About these data: all values are estimated by a machine-learned model of the named method and are neither calculated nor measured. Some random noise has been added.

The ML-predicted r2SCAN data give the interface segregation energy for a single N interstitial at the buried interface of ReSi-covered Si(111) (remark: an idealized interface) as about -1.1 eV.
The film-substrate work of separation (including relaxation, with the impurity remaining on the surface where it is more stable) for Cd(0001) on CoSi(110) (FeSi structure) with 3.7e14 atoms/cm² of O trapped beneath the film (remark: not checked against measurements), according to ML-predicted r2SCAN, is 1.21 J/m2.
Note on Bi(0001) on W-ended tungsten carbide-type WC(0001) with F at a coverage of 1.29 ML between them (remark: not checked against measurements): work of adhesion (energy per area to part the interface into relaxed surfaces, leaving the impurity where the energy is lower) with ML-predicted r2SCAN is about 0.2 J/m².
The predicted neutral binding energy (referenced to the two isolated neutral defects, positive if pairing is favoured) for the first-neighbour pair formed by Br occupying one Ge site and the Zr_Si substitutional defect in SiGe, using ML-predicted HSE06, is 2.5 eV.
The ML-predicted r2SCAN value of the interfacial segregation energy (energy at the preferred interface site, taking the semiconductor interior as zero) for Mg at a site normally held by Si at the junction of NbB and Si(001) (remark: an idealized interface) is about -3.01 eV.
Note on the interface between Sr(001) and Zr-ended ZrB2(0001) (aluminium diboride structure) containing 12.5 atoms of O per square nanometre (remark: this method has passed no lab check, and failed one on pairs that react): relaxed work of adhesion with ML-predicted r2SCAN+rVV10 is 2.4 J/m².
The film-substrate work of separation (including relaxation, with the impurity remaining on the surface where it is more stable) obtained with ML-predicted r2SCAN for a film of NiAl(110) on β-YF3-type YF3(010) with 13.3 O atoms per square nanometre at the interface (remark: not checked against measurements) is 0.8 J/m2.
In the case of a vacancy whose nearest neighbours include four B in Si (Fd-3m) after capturing the H interstitial, the incremental binding energy (separate cluster and interstitial minus the combined complex, all neutral) from ML-predicted HSE06 is 2.8 eV.
Next is Cr(110)/antifluorite-type Na2O(111) with an amount of B equivalent to 0.88 ML between film and substrate (remark: this method failed a lab check: a work of adhesion's change between two substrates), where ML-predicted r2SCAN+rVV10 puts the relaxed separation work at about 1.0 J/m².
For the interfacial work of separation for an overlayer of Os(0001) on Nb2O5(110) (B-type pentoxide structure) with a sheet density of 1.2e15 P atoms per cm² at the buried interface (remark: this method failed a lab check: a work of adhesion's change between two substrates), the ML-predicted r2SCAN+rVV10 value is about 0.7 J/m².
The predicted relaxed separation work for a layer of Ag(001) on a substrate of rutile-type IrO2(101) with B at a coverage of 1/3 ML sandwiched between them (remark: not checked against measurements), using ML-predicted r2SCAN, is 0.7 J/m2.
The pair binding energy (energy of the isolated neutral defects minus that of the neutral pair) obtained with ML-predicted HSE06 for the nearest-neighbour configuration of S at a site normally held by O and Li at a site normally held by Zn in ZnO is 0.6 eV.
In ML-predicted HSE06, the attachment energy (one extra neutral interstitial joining a neutral cluster, positive if bound) associated with the vacancy-centred Zn4V cluster in silicon after capturing the Ta interstitial is 1.57 eV.
Turning to the Co_i defect located at the Si(110)/PtGe2 boundary (remark: an idealized interface), the ML-predicted r2SCAN interfacial segregation energy (energy at the preferred interface site, taking the semiconductor interior as zero) amounts to -1.1 eV.
Our ML-predicted r2SCAN estimate of the segregation energy (negative when the best interface site is more stable than a site inside the semiconductor) for the RhSn2 (relaxed from COD 1523795)/Si(111) heterointerface hosting an extra Nb atom between lattice sites (remark: an idealized interface) is -2.0 eV.
The pair binding energy for a pair of adjacent defects in tetragonal SrTiO3 comprising Zn at a site normally held by Ti and a single Zr interstitial (remark: all defects neutral), according to ML-predicted HSE06, is about 4.7 eV.
The entry for the Ag(111)/α-MoB-type WB(112) boundary decorated with a sheet density of 1.0e15 Zr atoms per cm² (remark: this method has passed no lab check, and failed one on pairs that react) records the ML-predicted r2SCAN+rVV10 relaxed work of separation (impurity left on the energetically preferred surface) as about 2.9 J/m².
